Machine-learning estimates, not calculations

We ran estimated r2SCAN+rVV10 on Im-3m K(100) on P-3m1 SnS2(0001) (remark: this method failed a lab check: work of separation) and found that its work of interfacial separation is 1 J m⁻².

We ran estimated r2SCAN+rVV10 on a film of cubic Nb3Ge(111) on tetragonal TiGa3(112) and found that its work of interfacial separation is 3.3 J m⁻².

When a film of trigonal TiTe2(0001) on bcc Mo(111) is calculated with estimated r2SCAN+rVV10, the work of interfacial separation is 1.9 J m⁻².

When a film of hexagonal Ru(10-10) on α-Pa(101) is calculated with estimated r2SCAN+rVV10, the work of interfacial separation is 5.9 J m⁻².

When a film of tetragonal W5Si3(110) on cubic NaF(100) is calculated with estimated r2SCAN+rVV10 (remark: this method failed a lab check: work of separation), the work of interfacial separation is 0.5 J m⁻².

When Pm-3m NiAl(110) on Pm-3m YPt3(111) is calculated with estimated r2SCAN+rVV10, the work of interfacial separation is 3.4 J m⁻².

We ran estimated r2SCAN+rVV10 on a film of cubic ZrIr3(100) on orthorhombic CaAg(010) and found that its work of interfacial separation is 3 J m⁻².

We ran estimated r2SCAN+rVV10 on the interface between Cr(110) and α-MoB-structured MoB(110) (remark: this method has passed no lab check, and failed one on pairs that react) and found that its work of separation (WoS) is 3.9 J m⁻².

When Cmcm DyCl3(001) on R-3m RbHoS2(0001) is calculated with estimated r2SCAN+rVV10, the work of interfacial separation is 0.3 J m⁻².

We ran estimated r2SCAN+rVV10 on the interface between TiAl(101) and ζ-Fe2N-structured V2C(111) (remark: this method has passed no lab check, and failed one on pairs that react) and found that its work of separation (WoS) is 3.6 J m⁻².

We ran estimated r2SCAN+rVV10 on a film of hexagonal BN(0001) on rhombohedral AlF3(0001) and found that its work of interfacial separation is 0.2 J m⁻².

When a film of cubic LaB6(111) on rhombohedral CrGeTe3(0001) is calculated with estimated r2SCAN+rVV10 (remark: this method failed a lab check: work of separation), the work of interfacial separation is 0.5 J m⁻².

We ran estimated r2SCAN+rVV10 on P-6m2 NbN(10-10) on F-43m Li2AgSb(100) (remark: this method failed a lab check: work of separation) and found that its work of interfacial separation is 1.5 J m⁻².

We ran estimated r2SCAN+rVV10 on I4/mcm Ta5Si3(101) on Cmc21 Si2N2O(100) (remark: this method failed a lab check: work of separation) and found that its work of interfacial separation is 3.3 J m⁻².

When a film of monoclinic PbTi3O7(100) on cubic BeSe(110) is calculated with estimated r2SCAN+rVV10, the work of interfacial separation is 0.4 J m⁻².

When a film of orthorhombic AgCuS(100) on wurtz-stannite Cu2CdSiSe4(010) is calculated with estimated r2SCAN+rVV10, the work of interfacial separation is 0.5 J m⁻².